We used a machine-learned model to estimate what the named method would give for every value below; these are not calculations or measurements. Some random noise has been added.

For the B interstitial at an interface site in the amorphous CaO/Si(001) stack (remark: an idealized interface; a learned potential made the glass), estimated r2SCAN gives the segregation energy (dopant energy at the best interface site minus that inside the semiconductor) as -2.2 eV.
The best-site segregation energy that estimated r2SCAN assigns to a substitutional Al atom at the junction of Ga (α-gallium) and Si(110) (remark: an idealized interface) is -0.7 eV.
Within the estimated r2SCAN approximation, the minimum segregation energy (interface minus semiconductor interior, at the most favourable site) for an interface between amorphous Y2Zr2O7 and Si3Ge(001) containing the Pd_i defect (remark: an idealized interface; a learned potential made the glass) takes the value -0.2 eV.
With the estimated r2SCAN functional, the interfacial segregation energy (energy at the preferred interface site, taking the semiconductor interior as zero) for a substitutional Al atom at an interface site in the PdH (relaxed from COD 1539199)/Ge(110) stack (remark: an idealized interface) works out to -1.3 eV.
[estimated r2SCAN] The bulk-to-interface transfer energy (dopant energy at the best interface site minus that in the semiconductor) for Mn at an interstitial site sitting between the Sb film and the Si(110) surface (remark: an idealized interface) is -0.3 eV.
The short answer is that the estimated r2SCAN interfacial segregation energy (energy at the preferred interface site, taking the semiconductor interior as zero) for a substitutional Ga atom at the plane of contact between Lu5Si3 and Ge(001) (remark: an idealized interface) is -0.9 eV.
For one Sb atom in place of a host Ge atom at the Ge(001) face beneath a layer of CoSi2 (fluorite type) (remark: an idealized interface), the interfacial segregation energy (energy at the preferred interface site, taking the semiconductor interior as zero) expected from estimated r2SCAN is about -1.3 eV.
Entry for an interface between amorphous Ga0.7La0.3O1.5 and Si(001) containing a substitutional Zn atom (remark: an idealized interface; a learned potential made the glass): estimated r2SCAN dopant segregation energy (best interface site relative to the semiconductor interior, negative if the interface is preferred) = -0.2 eV.
Estimated r2SCAN predicts the segregation energy (dopant energy at the best interface site minus that inside the semiconductor) for the LaGe/Ge(110) heterointerface hosting an interstitial Mo atom (remark: an idealized interface) to be -2.2 eV.
